Surrogate-model predictions

Compound & Functional & Remark & W$_{sep}$ [J/m^2] \\
\hline
Mg$_2$NF(101) (I4$_1$/amd) with an InS(010) (Pnnm) overlayer & ML-predicted r²SCAN+rVV10 & - & 0.79 \\
YPt$_3$(110) (Pm$\bar{3}$m) with a TiSi$_2$(001) (Fddd) overlayer & ML-predicted r²SCAN+rVV10 & - & 4.55 \\
MgB$_4$(101) (Pnma) with an YPd$_3$(100) (Pm$\bar{3}$m) overlayer & ML-predicted r²SCAN+rVV10 & this method failed a lab check: work of separation & 2.85 \\
Nb$_2$B$_3$(010) (Cmcm) with a TaP(103) (I4$_1$md) overlayer & ML-predicted r²SCAN+rVV10 & - & 4.27 \\
InP(100) (F$\bar{4}$3m) with a KH(110) (Fm$\bar{3}$m) overlayer & ML-predicted r²SCAN+rVV10 & - & 1.25 \\
K$_2$Te(110) (Fm$\bar{3}$m) with a NaInS$_2$(10$\bar{1}$4) (R$\bar{3}$m) overlayer & ML-predicted r²SCAN+rVV10 & - & 0.43 \\
Pt$_2$B(0001) (P6$_3$/mmc) with an YAg(110) (Pm$\bar{3}$m) overlayer & ML-predicted r²SCAN+rVV10 & - & 3.76 \\
Fd-3m LaRu2(100) on Fm-3m PtSn2(111) & ML-predicted r²SCAN+rVV10 & - & 2.41 \\